Formula & Space group & Theory & Estimated band gap [eV] \\
\hline
RhPt₃In & Cmcm & ML-r2SCAN & 0.0 \\
HfPt6Sb & P4/mmm & ML-r2SCAN & 0.0 \\
SrCoIrB₂ & I-4m2 & ML-r2SCAN & 0.0 \\
HfZrSiGe₃ & P6₃ & ML-r2SCAN & 0.0 \\